Estimates for ideal, clean interfaces

| compound | theory | remark | work of separation [J/m²] |
|---|---|---|---|
| orthorhombic hafnium monosilicide (001) on a cubic ScPt3(110) substrate | ML-predicted r2SCAN+rVV10 | - | 4.16 |
| monoclinic yttrium tantalate (001) on a rhombohedral NaRhO2(0001) substrate | ML-predicted r2SCAN+rVV10 | - | 0.81 |
| Pn-3m Ag2O(100) on I-42m NiSi3P4(100) | ML-predicted r2SCAN+rVV10 | - | 2.32 |
| cubic LaRh2(110) on an orthorhombic nickel germanide (101) substrate | ML-predicted r2SCAN+rVV10 | - | 3.48 |
| bcc cesium(100) on a half-Heusler DyNiSb(100) substrate | ML-predicted r2SCAN+rVV10 | this method failed a lab check: work of separation | 1.01 |
| hexagonal sodium antimonide (0001) on a rhombohedral La4Ti3O12(0001) substrate | ML-predicted r2SCAN+rVV10 | - | 1.36 |
| cubic calcium(110) on a hexagonal copper scandium oxide (11-22) substrate | ML-predicted r2SCAN+rVV10 | this method failed a lab check: work of separation | 2.26 |
| P6/mmm YGa2(10-11) on Pm-3m Mg3NF3(100) | ML-predicted r2SCAN+rVV10 | this method failed a lab check: work of separation | 0.76 |